Values estimated by a neural network for possibly hypothetical materials (not first-principles results)

ML-r2SCAN on a learned potential's paths run on Sc5Si3 (I4/mcm), vacancy-mediated scandium self-diffusion, path: the easiest finished: migration barrier = 0.8 eV
ML-r2SCAN+rVV10 with HSE06 band edges run on Zn3Te2Se (Cc), indium-on-zinc substitution, in the growth that favours it most (remark: further charges may be stable) finished: formation energy with Fermi level in mid gap = 0.4 eV
ML-r2SCAN+rVV10 run on TaF5 (C2/c), (1 1 0) facet, from the bulk band edges finished: ionization energy = 11.0 eV
ML-r2SCAN run on a-Zr16.4Ti13In4.8O65.9 (remark: a learned potential made the glass) finished: static dielectric constant = 24
ML-r2SCAN run on BiAu2Ag (P4/mmm), (1 1 0) facet finished: surface energy = 0.5 J/m²
ML-r2SCAN with HSE06's shift run on a-Al19Y15.7Sr6.6O58.7 (remark: a learned potential made the glass; this method failed a lab check) finished: estimated Tauc gap = 5.5 eV
ML-r2SCAN with HSE06 band edges run on c-BN, carbon-on-nitrogen substitution, in the growth that favours it most (remark: further charges may be stable) finished: formation energy with Fermi level in mid gap = 0.7 eV
ML-r2SCAN run on GaAlGeO4 (C2/m) (remark: without LO-TO splitting) finished: highest zone-center phonon = 798 cm⁻¹
ML-r2SCAN+rVV10 run on ZrCuTlS3 (Cmcm) finished: hole mass = 0.7 m_e
ML-r2SCAN and HSE06 run on Ag2GaO4B (P-3) finished: static dielectric constant = 8
ML-r2SCAN+rVV10 run on bilayer TaNi2Te3 (remark: this method failed a lab check) finished: work of separation = 0.35 J/m²
ML-r2SCAN+rVV10 with HSE06 band edges run on monolayer SnO on ZrTe2 (remark: this method failed a lab check) finished: electron barrier = 2.7 eV